Estimates, from a fitted model

Columns: ML-estimated Debye temperature Θ_D [K]; ML-estimated incompressibility [GPa]; ML-estimated room-temperature thermal conductivity [W/m·K]; ML-estimated melting point [K]
Co0.22Rh0.78, 450, 246, 83, 1800
SrCu2Bi2, 170, 56, 19.1, 1000
LaIrGa4Si2, 330, 109, 14.3, 1400
Eu0.9Sm0.1, 120, 12.9, 1.41, 1100
Eu2Pt3Y5 [Cmc21], 180, 61, 2.73, 1500
EuCoSe2, 210, 43.4, 1.62, 1300
LaRuZn [I41md], 190, 85, 6.3, 1200
Na1.25Ag0.75Ge2Sb2O, 190, 33.6, 1.13, 810
Nd4Zn12Ni3Sb8, 260, 72, 12.9, 1200
MgZrS3, 350, 70, 2.25, 1600
ZrCo0.02Ni0.03Te3, 190, 41.0, 6.5, 1400
Co1.68Fe0.32CrGa, 390, 184, 6.8, 1500
TiAs2Rh2, 320, 162, 9.5, 1500
TbH3, 430, 85, 6.2, 1400
W4Ga20O, 270, 94, 3.38, 960
Al3Sc0.92Y0.08, 590, 87, 84, 1700
Mn3Ge7, 380, 89, 9.9, 1000
Ba4Nb3O10, 420, 145, 26.6, 2000
Gd2PdO4, 370, 146, 4.45, 2000
La3Al4Pd4, 240, 89, 12.4, 1400
DyAsO3, 350, 103, 2.57, 1400
Pb2AlIrO6, 320, 163, 2.61, 1400
FeSe0.3852S0.5778, 250, 42.7, 4.07, 1300
PrPt0.79Bi0.594Ga1.386, 230, 93, 10.1, 1400
K2Pr3As3, 210, 43.0, 6.2, 1700
KAs2Pd2, 210, 44.8, 17.7, 1100
Cr0.42Ru0.58 [Im-3m, No. 229], 440, 252, 18.1, 1800
Ba2Mn2CuAs2O2, 260, 63, 2.08, 1500
Re2GaC, 350, 255, 19.9, 1900
LaRh, 180, 79, 32.6, 1500
Mg0.9Zr0.1N0.97O0.01, 680, 125, 5.1, 1800
Ba2FeTiO6, 440, 138, 2.81, 1800